crystal  symmetry  functional  static relative permittivity
Br2 I4 Pt1 Tl2  No. 12  ML-r2SCAN and r2SCAN+rVV10  16.3
Mg2 O7 V2  No. 176  ML-r2SCAN+U and HSE06  7.6